A fitted model's guesses for known or invented materials:

## amorphous boron indium zinc oxide (In/(B+In+Zn) = 0.35, Zn/(B+In+Zn) = 0.21)
ML-r²SCAN+rVV10 results
remark: a learned potential made the glass
formation energy E_f: -2.1 eV atom⁻¹